Machine-learning estimates, not calculations

With ML-predicted r2SCAN+rVV10, we obtain for a film of Cu$_{2}$GeTe$_{3}$(010) on Cr(100) a work of separation per unit area of 1.8 J m-2.

With ML-predicted r2SCAN+rVV10, we obtain for Tl(0001) on KTaO$_{3}$(110) (remark: this method failed a lab check: a work of adhesion's change between two substrates) an interface separation energy of 0.6 J m-2.